A fitted model's guesses for known or invented materials

| Crystal | Symmetry | System | Functional | Remark | Result |
|---|---|---|---|---|---|
| Ba1 Mg2 Sb2 | P-3m1 | V_Mg defect, defect formation energy minimized over growth conditions | ML-r²SCAN+rVV10 with HSE06 band edges | further charges may be stable | formation energy with the Fermi level at midgap 1.35 eV |
| AlIn2BP4 | R3m | Sn on In's site, in the growth that favours it most | ML-r²SCAN with HSE06 band edges | further charges may be stable | formation energy with the Fermi level at midgap 0.16 eV |
| Cd5 Cs4 Cu2 S8 | C2 | V_Cu defect, defect formation energy minimized over growth conditions | ML-r²SCAN with HSE06 band edges | further charges may be stable | formation energy with the Fermi level at midgap 0.36 eV |
| O8 Sn1 Ti3 | P2 | H_i defect | an ML model of the study of a defect (r²SCAN, against HSE06's band edges) | further charges may be stable | defect formation energy E_f (E_F at midgap, most favorable chemical potentials) -0.56 eV |
| Ba5 Sb4 | Cmce | Sb_Ba defect, defect formation energy minimized over growth conditions | ML-r²SCAN+rVV10 with HSE06 band edges | further charges may be stable | formation energy with the Fermi level at midgap 1.44 eV |
| Si18As28Se11S3 | P212121 | Se vacancy, in the growth that favours it most | ML-r²SCAN+rVV10 with HSE06 band edges | further charges may be stable | formation energy with the Fermi level at midgap 1.42 eV |
| Ga1 S1 | R-3m | F_S defect, defect formation energy minimized over growth conditions | ML-r²SCAN+rVV10 with HSE06 band edges | further charges may be stable | formation energy with the Fermi level at midgap 1.63 eV |
| MoTe2 | P-6m2 | Ni on Mo's site, in the growth that favours it most | ML-r²SCAN+rVV10 with HSE06 band edges | further charges may be stable | formation energy with the Fermi level at midgap 2.07 eV |
| Al2 O7 Sb2 Sr1 | R32 | Sb_Al defect, defect formation energy minimized over growth conditions | ML-r²SCAN with HSE06 band edges | further charges may be stable | formation energy with the Fermi level at midgap 1.17 eV |
| Ba2LaZr3AsO8 | P4/nmm | interstitial Li | an ML model of the study of a defect (r²SCAN, against HSE06's band edges) | further charges may be stable | defect formation energy E_f (E_F at midgap, most favorable chemical potentials) 0.97 eV |
| Cl2 Hg1 In1 Tl1 | P21/m | V_In defect, defect formation energy minimized over growth conditions | ML-r²SCAN+rVV10 with HSE06 band edges | further charges may be stable | formation energy with the Fermi level at midgap 0.50 eV |
| Mg1 Te1 | P6422 | H_i defect | an ML model of the study of a defect (r²SCAN+rVV10, against HSE06's band edges) | further charges may be stable | defect formation energy E_f (E_F at midgap, most favorable chemical potentials) 1.71 eV |